Surrogate-model predictions

Compound & Method & Remark & Work of separation [J/m²] \\
\hline
fcc Pd(110) deposited on half-Heusler NbFeSb(110) & surrogate r2SCAN+rVV10 & this method failed a lab check: work of separation & 3.57 \\